Crystal & Symmetry & Case & Functional & Remark & Result \\
\hline
amorphous Ge47W16S21Se16 & - & - & ML-r²SCAN+rVV10 & a learned potential made the glass & formation energy -0.13 eV/atom \\
tetragonal AgGaS$_2$(110) grown on GaSe(0001) (P6$_3$/mmc) & - & - & ML-r²SCAN+rVV10 with HSE06 band edges & - & valence offset (film less substrate) -0.89 eV \\
InHf3N4 & Pm-3m & - & ML-r²SCAN, from the Fermi surface & - & mean plasma frequency 6.68 eV \\
F$_2$FeAl(110) surface & Fm$\bar{3}$m, #225 & - & ML-BEEF-vdW, on RPBE's structures & - & adsorption energy of H by BEEF-vdW -0.12 eV \\
hexagonal AgCoO$_2$(10$\bar{1}$0) grown on cubic Si(100), lattice match 2 & - & - & ML-r²SCAN+rVV10 with HSE06 band edges & - & valence offset (film less substrate) -1.21 eV \\
amorphous La$_{0.78}$Zr$_{0.22}$O$_{0.613}$N$_{0.664}$ & - & - & ML-r²SCAN+rVV10 & a learned potential made the glass & density 5.97 g/cm³ \\
Rb4BaTl6I11F & P-1 & - & ML-r²SCAN+rVV10 & - & formation energy -1.30 eV per atom \\
InAs/Al$_{0.0625}$Ga$_{0.9375}$As$_{0.75}$Sb$_{0.25}$, strained to GaAs (001) & - & - & ML-HSE06 with spin–orbit coupling & this method failed a lab check & hole barrier from the first layer into the second 0.00 eV \\
PbI$_2$ monolayer contacted by In(001) & - & - & ML-r²SCAN+rVV10 with HSE06 band edges & this method failed a lab check & electron barrier -0.20 eV \\
Sc$_2$Pd$_3$Au$_3$ & R32, #155 & - & ML-r²SCAN & - & shear modulus 44.3 GPa \\
Cr$_3$Ga/BeTe(001) interface & - & - & ML-r²SCAN with HSE06 band edges & this method failed a lab check & electron barrier 2.00 eV \\
Co5Ge2Rh4 & R-3m & (10-17) surface & ML-r²SCAN & - & work function 4.74 eV \\
MgZnSiO4 & R-3 & at 300 K & ML-r²SCAN & - & isotopically pure lattice thermal conductivity 7.5 W/(m K) \\
amorphous Ge$_{21}$Sb$_8$Te$_{71}$ & - & - & ML-r²SCAN with HSE06's shift & a learned potential made the glass; this method failed a lab check & predicted Tauc gap 0.55 eV \\
amorphous 66.7In$_2$O$_3$-23.3WO$_3$-10GeO$_2$ (mol%) & - & - & ML-r²SCAN & a learned potential made the glass & static dielectric constant 16.6 \\
MnCoGe & P$\bar{6}$2m, #189 & - & ML-PBEsol & - & phonon-limited resistivity at 300 K 40.5 μΩ cm \\
Cs2Mn2Hg2Te3S2 & P21 & - & ML-HSE06 & - & predicted band gap 2.03 eV \\
HfCl$_4$ (hafnium(IV) chloride) & I$\bar{4}$3m, #217 & (110) surface plane & ML-r²SCAN+rVV10 & - & ionization energy 8.43 eV \\
La2Pd3GeSi4 & P-4m2 & - & ML-r²SCAN & - & phonon-limited resistivity at 300 K 27.9 μΩ cm \\
CsNiInF$_6$ & Imma, #74 & - & ML-r²SCAN+U & - & hole mass 4.3 m_e \\
Os$_2$Si$_3$ (osmium sesquisilicide) & P$\bar{4}$c2, #116 & - & ML-HSE06 & - & predicted band gap 1.36 eV \\
Ge$_3$TeSe$_2$(11$\bar{2}$0) surface & P$\bar{3}$m1, #164 & - & ML-r²SCAN & - & ionization energy 4.59 eV \\
amorphous Hf75B25 oxynitride with 24% N & - & - & ML-r²SCAN+rVV10 & a learned potential made the glass & Young's modulus 141 GPa \\
LaB$_6$/Si(110) interface, with Al segregated at the interface & - & - & ML-r²SCAN & - & interface energy 1.39 J/m² \\